Estimates, from a fitted model

# ML-estimated volume per atom [Å^3]; ML-estimated modulus of compression [GPa]; ML-estimated Debye temperature Θ_D [K]; ML-estimated formation enthalpy per atom [eV/atom]; ML-estimated shear modulus [GPa]
Ba2Ca0.94Mn0.06IrO6, 14.6 120 380 -2.4 62
YNiW2O8, 11.6 161 400 -2.5 64
Nb4PbO11, 12.8 155 380 -2.7 49
RbTmZnS3, 25 34.9 240 -1.8 21
Na3SrSi2PO9, 12.5 73 510 -2.9 40
Na4Ge2S5, 23 27.8 280 -1.0 15
LiBS4Br4O12, 17.7 15.2 220 -1.4 8
Cs3TaP2O9, 18.3 30.9 250 -2.7 20